interface of InxAl1−xAs (x = 0.125) with Al0.25Ga0.75As0.0625Sb0.9375, strained to AlAs0.625Sb0.375 (110) by ML-HSE06 + spin-orbit coupling (remark: this method failed a lab check) → electron barrier from the first layer into the second 0.0 eV
2L-NbFeTe3 by ML-r2SCAN+rVV10 (remark: this method failed a lab check) → work of separation 0.34 J/m²